Estimated by a model fitted to DFT

At the surrogate r2SCAN+rVV10 level, marcasite-type CuSe2 (101) on top of fcc Au (110) shows a work of separation per unit area of 1.35 J m-2. At the surrogate r2SCAN+rVV10 level, orthorhombic ThS2 (001) on top of cubic C (111) shows a work of separation per unit area of 2.52 J m-2. According to surrogate r2SCAN+rVV10, cubic Mo3Ge (100) on top of hexagonal Ti3Se4 (11-20) has a work of separation per unit area of 1.81 J m-2. At the surrogate r2SCAN+rVV10 level, hexagonal AlN (10-10) on top of rhombohedral GaF3 (01-12) shows a work of separation per unit area of 1.63 J m-2. At the surrogate r2SCAN+rVV10 level, hexagonal Cr2AlC (0001) on top of SiO2 (101) [P41212] (remark: this method failed a lab check: work of separation) shows a work of separation per unit area of 2.77 J m-2. At the surrogate r2SCAN+rVV10 level, rhombohedral Ni3C (01-12) on top of cubic CoGa (110) shows a work of separation per unit area of 3.75 J m-2. At the surrogate r2SCAN+rVV10 level, C49 ZrSi2 (021) on top of hexagonal C (0001) shows a work of separation per unit area of 0.35 J m-2. At the surrogate r2SCAN+rVV10 level, P-3m1 PtTe2(0001) on C2/m Ta2Te3(20-1) shows a work of separation per unit area of 0.32 J m-2.